ML estimates for real and hypothetical materials (not first-principles results).

CuAu (101) on a LiTaO3 (11−20) substrate was studied in ML-r²SCAN+rVV10 (remark: this method failed a lab check), where its work of adhesion W_ad (at most 2γ_metal) equals 0.92 J m-2. Mo (110) on a Re-terminated ReB2 (0001) substrate was studied in ML-r²SCAN+rVV10 (remark: this method failed a lab check), where its work of adhesion W_ad (at most 2γ_metal) equals 5.8 J m-2. Within ML-r²SCAN+rVV10, CuZn (110) on a zinc blende-type SiC (110) substrate (remark: this method failed a lab check) is found to have a work of adhesion W_ad (at most 2γ_metal) of 2.51 J m-2. Within ML-r²SCAN+rVV10, Ag(001) on NiSi(210) (MnP structure) (remark: this method failed a lab check) is found to have a work of adhesion W_ad (at most 2γ_metal) of 2.23 J m-2. Within ML-r²SCAN+rVV10, Ni (111) on a MoO2 (010) substrate (remark: this method failed a lab check) is found to have a work of adhesion W_ad (at most 2γ_metal) of 1.87 J m-2. Within ML-r²SCAN+rVV10, Re (0001) on an Al2SiO5 (001) substrate (remark: this method failed a lab check) is found to have a work of adhesion W_ad (at most 2γ_metal) of 1.15 J m-2. Within ML-r²SCAN+rVV10, Y (0001) on a PtCoO2 (01−12) substrate (remark: this method failed a lab check) is found to have a work of adhesion W_ad (at most 2γ_metal) of 2.37 J m-2. CuZn (110) on a rutile-type GeO2 (101) substrate was studied in ML-r²SCAN+rVV10 (remark: this method failed a lab check), where its work of adhesion W_ad (at most 2γ_metal) equals 1.41 J m-2. Within ML-r²SCAN+rVV10, CuPd (110) on a Mo2B (101) substrate (remark: this method failed a lab check) is found to have a work of adhesion W_ad (at most 2γ_metal) of 3.95 J m-2. Within ML-r²SCAN+rVV10, Cd (0001) on a NbSi2 (11−21) substrate (remark: this method failed a lab check) is found to have a work of adhesion W_ad (at most 2γ_metal) of 0.91 J m-2. Re (0001) on a C49-type TiSi2 (111) substrate was studied in ML-r²SCAN+rVV10 (remark: this method failed a lab check), where its work of adhesion W_ad (at most 2γ_metal) equals 4.12 J m-2. TiAl (101) on a Sc-terminated ScB2 (11−21) substrate was studied in ML-r²SCAN+rVV10 (remark: this method failed a lab check), where its work of adhesion W_ad (at most 2γ_metal) equals 2.42 J m-2. Pt3Sn (111) on a polar orthorhombic hafnia-type HfO2 (100) substrate was studied in ML-r²SCAN+rVV10 (remark: this method failed a lab check), where its work of adhesion W_ad (at most 2γ_metal) equals 1.01 J m-2. Ta(110) on VB(111) (CrB structure) was studied in ML-r²SCAN+rVV10 (remark: this method failed a lab check), where its work of adhesion W_ad (at most 2γ_metal) equals 5.6 J m-2. Within ML-r²SCAN+rVV10, Pd (001) on a Ta2O5 (100) substrate (remark: this method failed a lab check) is found to have a work of adhesion W_ad (at most 2γ_metal) of 1.13 J m-2. Ni (111) on a CaMoO4 (112) substrate was studied in ML-r²SCAN+rVV10 (remark: this method failed a lab check), where its work of adhesion W_ad (at most 2γ_metal) equals 0.97 J m-2. Within ML-r²SCAN+rVV10, Ca (001) on a Mo2C (101) substrate (remark: this method failed a lab check) is found to have a work of adhesion W_ad (at most 2γ_metal) of 1.09 J m-2. CuPd (110) on a ZrC (001) substrate was studied in ML-r²SCAN+rVV10 (remark: this method failed a lab check), where its work of adhesion W_ad (at most 2γ_metal) equals 2.72 J m-2. Within ML-r²SCAN+rVV10, Pb (111) on a B-terminated TiB2 (0001) substrate (remark: this method failed a lab check) is found to have a work of adhesion W_ad (at most 2γ_metal) of 0.95 J m-2. Within ML-r²SCAN+rVV10, CuZn (110) on a CaZrO3 (001) substrate (remark: this method failed a lab check) is found to have a work of adhesion W_ad (at most 2γ_metal) of 1.04 J m-2. Within ML-r²SCAN+rVV10, AgMg(110) on RuB2(110) (ruthenium diboride structure) (remark: this method failed a lab check) is found to have a work of adhesion W_ad (at most 2γ_metal) of 2.20 J m-2. Rh (001) on a LiYF4 (101) substrate was studied in ML-r²SCAN+rVV10 (remark: this method failed a lab check), where its work of adhesion W_ad (at most 2γ_metal) equals 0.61 J m-2. Within ML-r²SCAN+rVV10, Sb(0001) on MoO3(100) (molybdite structure) (remark: this method failed a lab check) is found to have a work of adhesion W_ad (at most 2γ_metal) of 0.359 J m-2. Within ML-r²SCAN+rVV10, Fe(110) on Ta2Si(112) (CuAl2 structure) (remark: this method failed a lab check) is found to have a work of adhesion W_ad (at most 2γ_metal) of 4.26 J m-2.